1. monoclinic MgSc2F8 (C2/m): ML-r²SCAN electron band mass 5.6 m₀
2. tetragonal Zn4Co6Ag2SnGe3S16 (I-4): ML-r²SCAN electron band mass 2.50 m₀
3. monoclinic NaIF6 (C2/m): ML-r²SCAN electron band mass 3.0 m₀
4. Na3Ta2NbO9 (P31): ML-r²SCAN electron band mass 1.03 m₀
5. C7H17Br2AlNO4 (P21): ML-r²SCAN+rVV10 electron band mass 6.2 m₀
6. Li6MgH8 (Fm-3m): ML-r²SCAN electron band mass 0.51 m₀
7. triclinic LaAgW2O8 (P-1): ML-r²SCAN electron band mass 2.34 m₀
8. tetragonal BaCdF4 (I41/amd): ML-r²SCAN+rVV10, without spin-orbit coupling, over all directions electron band mass 0.55 m₀